Q: What does ML-r2SCAN give for Os2Mg4LiH13 in No. 194?
A: The electron band mass is 0.96 m0.

Task: estimate the ML-r2SCAN+rVV10 result for BPSe4 in No. 16.
Answer: electron band mass 1.23 m0

Task: estimate the ML-r2SCAN result for MgKLiCl4 in No. 74.
Answer: electron band mass 0.45 m0

Task: estimate the ML-r2SCAN+U result for Sr2NiIrO6 in P1.
Answer: electron band mass 4.2 m0

Q: What does ML-r2SCAN+rVV10 give for AgCd9Ge3Br25 in No. 166?
A: The electron band mass is 0.43 m0.

Task: estimate the ML-r2SCAN+rVV10 result for InAgSeS in No. 9.
Answer: electron band mass 0.110 m0

Q: What does ML-r2SCAN give for ZnCa5Li2O7 in No. 1?
A: The electron band mass is 0.51 m0.

Task: estimate the ML-r2SCAN+rVV10 result for C12H16CoP2S8 in Imm2.
Answer: electron band mass 11.1 m0

Task: estimate the ML-r2SCAN result for Rb2Cd3O4 in P63/m.
Answer: electron band mass 0.28 m0

Q: What does ML-r2SCAN give for Pd2OF2 in No. 141?
A: The electron band mass is 3.0 m0.

Q: What does ML-r2SCAN+rVV10 give for LiGaTe8RuBr4Cl2 in R3c?
A: The electron band mass is 0.99 m0.

Q: What does ML-r2SCAN+rVV10 give for La2H19C6N3O9 in No. 2?
A: The electron band mass is 14.0 m0.

Task: estimate the ML-r2SCAN+rVV10 result for AgC4NH3Br in No. 1.
Answer: electron band mass 3.4 m0

Q: What does ML-r2SCAN give for AgTiYSrS5 in No. 12?
A: The electron band mass is 0.83 m0.

Task: estimate the ML-r2SCAN+rVV10 result for CdYFrCl6 in No. 149.
Answer: electron band mass 0.68 m0

Task: estimate the ML-r2SCAN result for GaRh3O6 in No. 36.
Answer: electron band mass 1.93 m0

Task: estimate the ML-r2SCAN+U result for Na3LiNiSeO6 in C2.
Answer: electron band mass 0.56 m0

Q: What does ML-r2SCAN+U give for Tl4Ni7As6O24 in No. 8?
A: The electron band mass is 1.22 m0.

Task: estimate the ML-r2SCAN result for Sr2AgHgCdV3O12 in Ibca.
Answer: electron band mass 3.5 m0

Q: What does ML-r2SCAN+U give for VInF4 in No. 15?
A: The electron band mass is 13.4 m0.

Q: What does ML-r2SCAN give for MgZrMoO6 in P42nm?
A: The electron band mass is 2.41 m0.

Q: What does ML-r2SCAN+U give for CoBiO3 in Pnma?
A: The electron band mass is 5.2 m0.

Task: estimate the ML-r2SCAN result for TaSr2Na3O6 in No. 12.
Answer: electron band mass 0.74 m0

Task: estimate the ML-r2SCAN result for Ag2HfI3Br3O18 in No. 148.
Answer: electron band mass 1.03 m0

Task: estimate the ML-r2SCAN result for InLaGe2O7 in No. 5.
Answer: electron band mass 0.38 m0

Q: What does ML-r2SCAN+rVV10 give for Ag3CuRb4S4 in No. 62?
A: The electron band mass is 0.53 m0.

Q: What does ML-r2SCAN+rVV10 give for C12H8Cl5NO in No. 2?
A: The electron band mass is 6.4 m0.

Task: estimate the ML-r2SCAN+rVV10 result for H12C12SeN6 in No. 2.
Answer: electron band mass 5.9 m0

Q: What does ML-r2SCAN+rVV10 give for Ga2CaSi2As2 in No. 166?
A: The electron band mass is 0.30 m0.

Task: estimate the ML-r2SCAN result for Sc2Si2S7 in No. 5.
Answer: electron band mass 1.30 m0

Task: estimate the ML-r2SCAN+rVV10 result for EuBa3Br4F4 in No. 99.
Answer: electron band mass 0.58 m0

Q: What does ML-r2SCAN give for CaSr7O2F12 in No. 137?
A: The electron band mass is 0.58 m0.